# Neural-network predictions (not simulated directly)

According to ML-r²SCAN with hybrid band edges, the amorphous Zr0.6Er0.4O1.54N0.17/GaN insulator-semiconductor interface (remark: a learned potential made the glass; this method failed a lab check; 4f levels left out) has a conduction band lineup (insulator measured from the semiconductor) of 1.24 eV.

According to ML-r²SCAN with hybrid band edges, the amorphous LaO1.29N0.14/GaN insulator-semiconductor interface (remark: a learned potential made the glass; this method failed a lab check) has a conduction band lineup (insulator measured from the semiconductor) of 1.16 eV.

According to ML-r²SCAN with hybrid band edges, the amorphous SmN/4H-SiC insulator-semiconductor interface (remark: a learned potential made the glass; this method failed a lab check; 4f levels left out) has a conduction band lineup (insulator measured from the semiconductor) of -0.88 eV.

According to ML-r²SCAN with hybrid band edges, amorphous In0.9Si0.1O0.94N0.4 on GaN (remark: a learned potential made the glass; this method failed a lab check) has a conduction band lineup (insulator measured from the semiconductor) of -1.29 eV.

At the ML-r²SCAN with hybrid band edges level, the amorphous Al0.6Si0.4O1.7/InGaAs2 insulator-semiconductor interface (remark: a learned potential made the glass; this method failed a lab check) shows a conduction band lineup (insulator measured from the semiconductor) of 3.92 eV.

According to ML-r²SCAN with hybrid band edges, amorphous Er0.7In0.3O1.65 on monolayer WS2 (remark: a learned potential made the glass; this method failed a lab check; 4f levels left out) has a conduction band lineup (insulator measured from the semiconductor) of 1.55 eV.

At the ML-r²SCAN with hybrid band edges level, amorphous Ti0.9Nb0.1O2.05 on GaAs (remark: a learned potential made the glass; this method failed a lab check) shows a conduction band lineup (insulator measured from the semiconductor) of 0.57 eV.

At the ML-r²SCAN with hybrid band edges level, the amorphous Lu0.6P0.4O1.9/1L-WS2 insulator-semiconductor interface (remark: a learned potential made the glass; this method failed a lab check) shows a conduction band lineup (insulator measured from the semiconductor) of 2.83 eV.

At the ML-r²SCAN with hybrid band edges level, amorphous Si0.8Sc0.2O1.38P0.35 on 4H-SiC (remark: a learned potential made the glass; this method failed a lab check) shows a conduction band lineup (insulator measured from the semiconductor) of 2.48 eV.

At the ML-r²SCAN with hybrid band edges level, amorphous Si0.9Ho0.1O1.95 on Ge (remark: a learned potential made the glass; this method failed a lab check; 4f levels left out) shows a conduction band lineup (insulator measured from the semiconductor) of 4.22 eV.

At the ML-r²SCAN with hybrid band edges level, the amorphous Ta0.5Tm0.5O1.71N0.19/GaN insulator-semiconductor interface (remark: a learned potential made the glass; this method failed a lab check; 4f levels left out) shows a conduction band lineup (insulator measured from the semiconductor) of 1.34 eV.

According to ML-r²SCAN with hybrid band edges, the amorphous Zr0.8Sc0.2O1.9/1L-WS2 insulator-semiconductor interface (remark: a learned potential made the glass; this method failed a lab check) has a conduction band lineup (insulator measured from the semiconductor) of 1.61 eV.

At the ML-r²SCAN with hybrid band edges level, the amorphous P0.6Hf0.4O2.3/GaN insulator-semiconductor interface (remark: a learned potential made the glass; this method failed a lab check) shows a conduction band lineup (insulator measured from the semiconductor) of 3.71 eV.

At the ML-r²SCAN with hybrid band edges level, the amorphous Sc0.5Hf0.5O1.27N0.32/1L-WS2 insulator-semiconductor interface (remark: a learned potential made the glass; this method failed a lab check) shows a conduction band lineup (insulator measured from the semiconductor) of 1.92 eV.

At the ML-r²SCAN with hybrid band edges level, the amorphous Zr0.6Zn0.4O1.6/Si3Ge insulator-semiconductor interface (remark: a learned potential made the glass; this method failed a lab check) shows a conduction band lineup (insulator measured from the semiconductor) of 1.29 eV.

At the ML-r²SCAN with hybrid band edges level, the amorphous Zr0.7Ta0.3O2.15/GaN insulator-semiconductor interface (remark: a learned potential made the glass; this method failed a lab check) shows a conduction band lineup (insulator measured from the semiconductor) of 1.31 eV.

According to ML-r²SCAN with hybrid band edges, the amorphous Pr0.8Hf0.2O1.6/GaN insulator-semiconductor interface (remark: a learned potential made the glass; this method failed a lab check; 4f levels left out) has a conduction band lineup (insulator measured from the semiconductor) of 1.60 eV.

According to ML-r²SCAN with hybrid band edges, the amorphous B0.8Ga0.2O1.5/InP insulator-semiconductor interface (remark: a learned potential made the glass; this method failed a lab check) has a conduction band lineup (insulator measured from the semiconductor) of 3.79 eV.

At the ML-r²SCAN with hybrid band edges level, amorphous Hf0.8La0.2O1.16N0.5 on monolayer WSe2 (remark: a learned potential made the glass; this method failed a lab check) shows a conduction band lineup (insulator measured from the semiconductor) of 1.84 eV.

According to ML-r²SCAN with hybrid band edges, the amorphous SiPrO3/GaN insulator-semiconductor interface (remark: a learned potential made the glass; this method failed a lab check; 4f levels left out) has a conduction band lineup (insulator measured from the semiconductor) of 2.59 eV.

At the ML-r²SCAN with hybrid band edges level, the amorphous BO1.29N0.14/Si insulator-semiconductor interface (remark: a learned potential made the glass; this method failed a lab check) shows a conduction band lineup (insulator measured from the semiconductor) of 3.58 eV.

According to ML-r²SCAN with hybrid band edges, amorphous Sc0.8Ga0.2O1.5 on InP (remark: a learned potential made the glass; this method failed a lab check) has a conduction band lineup (insulator measured from the semiconductor) of 2.40 eV.

According to ML-r²SCAN with hybrid band edges, the amorphous HfMgO3/InGaP2 insulator-semiconductor interface (remark: a learned potential made the glass; this method failed a lab check) has a conduction band lineup (insulator measured from the semiconductor) of 2.02 eV.

According to ML-r²SCAN with hybrid band edges, the amorphous Tb2Si2O7/In2AsP insulator-semiconductor interface (remark: a learned potential made the glass; this method failed a lab check; 4f levels left out) has a conduction band lineup (insulator measured from the semiconductor) of 3.69 eV.

According to ML-r²SCAN with hybrid band edges, amorphous Al0.6Y0.4O1.5 on monolayer WS2 (remark: a learned potential made the glass; this method failed a lab check) has a conduction band lineup (insulator measured from the semiconductor) of 2.54 eV.

According to ML-r²SCAN with hybrid band edges, the amorphous P0.8Be0.2O2.2/InSb insulator-semiconductor interface (remark: a learned potential made the glass; this method failed a lab check) has a conduction band lineup (insulator measured from the semiconductor) of 5.01 eV.

At the ML-r²SCAN with hybrid band edges level, the amorphous Ta0.8Sn0.2O2.4/4H-SiC insulator-semiconductor interface (remark: a learned potential made the glass; this method failed a lab check) shows a conduction band lineup (insulator measured from the semiconductor) of 0.23 eV.

At the ML-r²SCAN with hybrid band edges level, the amorphous Hf0.6Ga0.4O1.1N0.47/Ge insulator-semiconductor interface (remark: a learned potential made the glass; this method failed a lab check) shows a conduction band lineup (insulator measured from the semiconductor) of 1.75 eV.

According to ML-r²SCAN with hybrid band edges, the amorphous La0.6Mg0.4O0.79N0.34/4H-SiC insulator-semiconductor interface (remark: a learned potential made the glass; this method failed a lab check) has a conduction band lineup (insulator measured from the semiconductor) of -0.41 eV.

At the ML-r²SCAN with hybrid band edges level, the amorphous Ge0.8Sr0.2O1.8/GaN insulator-semiconductor interface (remark: a learned potential made the glass; this method failed a lab check) shows a conduction band lineup (insulator measured from the semiconductor) of 1.13 eV.

At the ML-r²SCAN with hybrid band edges level, the amorphous Ta0.9B0.1O2.45/InAlAs2 insulator-semiconductor interface (remark: a learned potential made the glass; this method failed a lab check) shows a conduction band lineup (insulator measured from the semiconductor) of 0.89 eV.

According to ML-r²SCAN with hybrid band edges, the amorphous B0.6Nb0.4O1.9/GaN insulator-semiconductor interface (remark: a learned potential made the glass; this method failed a lab check) has a conduction band lineup (insulator measured from the semiconductor) of 1.36 eV.